AlN(0001) covered by Hf5Ga3 was studied in ML-r2SCAN meta-GGA, where its energy per unit interface area equals 1.9 J/m².
Within an ML model of a dielectric-dependent hybrid+SOC, a Sr0.5Pb0.5Zr0.75Ti0.25O3/SrTiO3 heterostructure, strained to LaLuO3 (001) (remark: this method failed a lab check) is found to have a conduction-band offset (SrTiO3 minus Sr0.5Pb0.5Zr0.75Ti0.25O3) of -0.8 eV.
Al2AgSrSi (Imm2, No. 44) was studied in ML-r2SCAN meta-GGA, where its shear modulus of elasticity equals 46 GPa.
Within ML-r2SCAN meta-GGA, Sc2IrSr (Fm-3m) is found to have a ΔE_f of -0.4 eV/atom.
Within ML-HSE06 hybrid DFT, HfNi3O5 (P2_1/m, No. 11) is found to have a predicted E_g of 4.2 eV.
Within ML-HSE06 hybrid DFT, a vacancy on the sulfur sublattice in AsAl2S4 (P4/nnc, No. 126) (remark: further charges may be stable) is found to have a (0/-) charge transition level above the VBM of 2.2 eV.
Within ML-r2SCAN meta-GGA, InLiGe(2 1 0) (F-43m, No. 216) is found to have an E_vac − E_F of 3.8 eV.
Within ML-r2SCAN meta-GGA, SiGe(100) covered by Mo3S4 is found to have an energy per unit interface area of 0.8 J/m².
Within ML-r2SCAN+rVV10, Sr3SnSO3 (Cm) is found to have a predicted E_g of 1.9 eV.
SnAu2BaSe4(0 0 1) (I222, No. 23) (from the bulk band edges) was studied in ML-HSE06 hybrid DFT, where its IP equals 5.4 eV.
Within ML-r2SCAN meta-GGA, Co66Fe25Ta9 amorphous alloy (remark: a learned potential made the glass) is found to have a mass density ρ_m of 9.7 g cm⁻³.
Within ML-r2SCAN on a learned potential's paths, Tl_i migration in Tl (thallium) (Pm, No. 6) (path: the easiest) is found to have an activation energy for migration of 0.0 eV.
Within ML-r2SCAN meta-GGA, Ba3Si2N2(1 1 -1) (P2_1/m, No. 11) is found to have an E_vac − E_F of 2.2 eV.
SiO2/HfO2 (amorphous, dipole layer: Mo oxide, cation dose: 10.9×10¹⁴/cm²) was studied in ML-r2SCAN meta-GGA (remark: a learned potential made the glass; this method failed a lab check; the HfO2 is largely crystalline), where its ΔVt equals -0.25 V.
pyrochlore gadolinium ruthenate was studied in ML-r2SCAN+U, where its ΔE_f equals -2.5 eV/atom.
Within ML-r2SCAN meta-GGA, amorphous In58Ga33Al9 oxide (remark: a learned potential made the glass) is found to have a static dielectric constant ε_0 of 14.
Within ML-r2SCAN+rVV10, Ca2TeCl2(0001) (P-3m1, No. 164) is found to have an IP of 5.6 eV.
The (321) surface of Ti6RhGa (Pm-3) was studied in ML-DFT-LDA, where its E_vac − E_F equals 3.9 eV.
A neutral vacancy on the gallium sublattice in Au9Ga3Hf15Nd (P6/mmm, No. 191) (Ga-rich) was studied in ML-r2SCAN meta-GGA, where its defect formation enthalpy ΔH_f equals 3.2 eV.
Within ML-r2SCAN meta-GGA, Zn3Hg2Se5(1 0 0) (P2_1, No. 4) (from the bulk band edges) is found to have an IP of 5.6 eV.
Within ML-r2SCAN with HSE06 band edges, AlGaN2(10-10) covered by PdAs2 (remark: this method failed a lab check) is found to have an n-type SBH of 2.0 eV.
A neutral vacancy on the oxygen sublattice in CoCaO3 (P-6m2, No. 187) (O-rich) was studied in ML-r2SCAN meta-GGA, where its defect formation enthalpy ΔH_f equals 1.4 eV.
NiSi (nickel monosilicide) (Cmcm, No. 63) was studied in ML-DFT (PBEsol), where its resistivity ρ at 300 K equals 10 micro-ohm cm.
Within ML-HSE06+SOC, a GaAsSb (Sb fraction 0.0625)/GaAsSb (Sb fraction 0.3125) heterostructure, strained to GaAs (001) (remark: this method failed a lab check) is found to have a valence-band offset (GaAs0.9375Sb0.0625 minus GaAs0.6875Sb0.3125) of -0.4 eV.
Sn7TiCa8N16 (R-3m, No. 166) was studied in ML-r2SCAN meta-GGA, where its shear modulus of elasticity equals 113 GPa.
P-3m1 Co2AlSi2(11-20) on Fm-3m SrCl2(110) was studied in ML-r2SCAN+rVV10 (remark: this method failed a lab check), where its work of separation W_sep equals 0.5 J/m².
Within ML-r2SCAN with HSE06 band edges, antisite copper on the indium sublattice in InCu2BO4 (I-4, No. 82) (remark: further charges may be stable) is found to have a (0/-) charge transition level above the VBM of 1.0 eV.
Within ML-r2SCAN+rVV10, orthorhombic Si2N2O(110) on a cubic Cu(111) substrate (remark: this method failed a lab check) is found to have a work of separation W_sep of 1.8 J/m².
Within ML-r2SCAN+rVV10 with HSE06 band edges, a lithium substitutional on mercury in In4HgAs4Se (R3m, No. 160) (remark: further charges may be stable) is found to have a (0/-) charge transition level above the VBM of 0.0 eV.
W2Y2O9 (Cmce, No. 64) was studied in ML-r2SCANh, where its static dielectric constant equals 10.
Within ML-r2SCAN+rVV10 with HSE06 band edges, Re(0001) bonded to La2O3(0001) (A-type sesquioxide structure) is found to have an n-type SBH of 1.9 eV.
ErCsS2 (Cm, No. 8) was studied in ML-r2SCAN meta-GGA (remark: without LO-TO splitting), where its ω_max(Γ) equals 280 cm^-1.